# Output of a DFT surrogate for materials that may not exist (not calculations)

Within ML-DD-r2SCANH with spin-orbit coupling, B3Na2PRbS10 in P-1, triclinic is found to have an estimated energy gap of 4.35 eV.
Within ML-hybrid DFT (HSE06), ScSe6Sn5 in C2/m, monoclinic is found to have an estimated energy gap of 0.00 eV.
Within ML-hybrid DFT (HSE06), MnO24PScTa7 in P-1, triclinic is found to have an estimated energy gap of 2.54 eV.
Within ML-hybrid DFT (HSE06), CeCl6Na2 in P-31m, trigonal is found to have an estimated energy gap of 3.20 eV.
NaO6SrTaZr in Pc, monoclinic was studied in ML-hybrid DFT (HSE06), where its estimated energy gap equals 4.91 eV.
Within ML-DD-RSH-CAM with spin-orbit coupling, Ba3O8Ta2 in R-3m, rhombohedral is found to have an estimated energy gap of 7.73 eV.
Within ML-hybrid DFT (HSE06), CdCsPSe2Th in Cmc2_1, orthorhombic is found to have an estimated energy gap of 2.30 eV.
Within ML-hybrid DFT (HSE06), BiNiSc2O6 in R3 is found to have an estimated energy gap of 0.97 eV.
Within ML-hybrid DFT (HSE06), Br6Cs2LiSb in P-1, triclinic is found to have an estimated energy gap of 3.22 eV.
BaMgO8P2Zn in P-1, triclinic was studied in ML-hybrid DFT (HSE06), where its estimated energy gap equals 6.32 eV.
Within ML-G₀W₀@HSE06 with spin-orbit coupling, Rb2Ce2Nb6MoWO24 in P-1 is found to have an estimated energy gap of 1.86 eV.
Within ML-hybrid DFT (HSE06), Cl5GeTaY3 in Pm, monoclinic is found to have an estimated energy gap of 0.00 eV.
Ir2NbSi2Y2 in C2/m, monoclinic was studied in ML-hybrid DFT (HSE06), where its estimated energy gap equals 0.00 eV.
Within ML-hybrid DFT (HSE06), BGeLiO4 in I-4, tetragonal is found to have an estimated energy gap of 6.81 eV.
F7RbSc2 in Cmmm, orthorhombic was studied in ML-hybrid DFT (HSE06), where its estimated energy gap equals 8.22 eV.
Within ML-hybrid DFT (HSE06), Cs2CoSn4Te8 in I-42m is found to have an estimated energy gap of 1.02 eV.
Within ML-hybrid DFT (HSE06), AlCr5 in Cmmm, orthorhombic is found to have an estimated energy gap of 0.00 eV.
ZnAlON in Pmn21 was studied in ML-hybrid DFT (HSE06), where its estimated energy gap equals 3.61 eV.
Br3Li7O2 in I4/mmm, tetragonal was studied in ML-hybrid DFT (HSE06), where its estimated energy gap equals 5.84 eV.
Within ML-hybrid DFT (HSE06), CdO7OsPd2Sr8 in Ima2, orthorhombic is found to have an estimated energy gap of 0.26 eV.
Within ML-hybrid DFT (HSE06), C24H24CoN6O4 in P-1, triclinic is found to have an estimated energy gap of 3.51 eV.
Within ML-hybrid DFT (HSE06), PdRuSi2 in Pmma, orthorhombic is found to have an estimated energy gap of 0.00 eV.
Within ML-hybrid DFT (HSE06), CsPbBrCl2 in P4/mbm is found to have an estimated energy gap of 2.42 eV.
Be4LiP3 in C2/c, monoclinic was studied in ML-G0W0 with spin-orbit coupling, where its estimated energy gap equals 1.70 eV.
Within ML-HSEsol, KNaNb2O6 in Pm is found to have an estimated energy gap of 3.40 eV.
C5H10N3O4P in P-1, triclinic was studied in ML-hybrid DFT (HSE06), where its estimated energy gap equals 4.41 eV.
Within ML-hybrid DFT (HSE06), Fe4KO18P4Rb3 in P2_1, monoclinic is found to have an estimated energy gap of 4.22 eV.
NbRb3Te4 in Pnma, orthorhombic was studied in ML-hybrid DFT (HSE06), where its estimated energy gap equals 1.96 eV.
Within ML-hybrid DFT (HSE06), AgMg5Ni2Pd16 in Amm2, orthorhombic is found to have an estimated energy gap of 0.00 eV.
CoHf6N4 in Cmcm, orthorhombic was studied in ML-hybrid DFT (HSE06), where its estimated energy gap equals 0.00 eV.
BaNb2O9Tm2 in Fmm2, orthorhombic was studied in ML-hybrid DFT (HSE06) (remark: 4f levels left out), where its estimated energy gap equals 4.22 eV.
Within ML-hybrid DFT (HSE06), Li4Ni2Si19 in P4_232, cubic is found to have an estimated energy gap of 0.04 eV.